Calculated results with some random noise added

baddeleyite-type HfO2, fluorine substitutional on oxygen (FO) by approximate HSE06 -> transition level above valence band (+1/0) 5.75 eV
HfZrO4 (space group Pc), tungsten–lanthanum defect pair (WHf–LaHf), ordered alloy by approximate HSE06 -> transition level above valence band (0/-1) 4 eV
β-Ga2O3, oxygen–oxygen defect pair (O_i–O_i) by approximate HSE06 -> transition level above valence band (+2/0) 0.92 eV
4H-SiC (space group P63mc), vacancy–boron defect pair (VC–BSi) by approximate HSE06 -> transition level above valence band (0/-1) 2.78 eV
cubic Y2O3, hydrogen–fluorine defect pair (H_i–F_O) by approximate HSE06 -> transition level above valence band (+2/0) 3.16 eV
baddeleyite (ZrO2), niobium–nitrogen defect pair (NbZr–NO) by approximate HSE06 -> transition level above valence band (0/-1) 4.36 eV
wurtzite ZnO (space group P63mc), S on O's site next to a vacancy of Zn by approximate HSE06 (remark: S_O–v_Zn can rearrange into a lower defect) -> transition level above valence band (0/-2) 1.92 eV
diamond cubic Si (space group Fd-3m), Al on Si's site next to Al on Si's site by approximate HSE06 -> transition level above valence band (-1/-2) 0.64 eV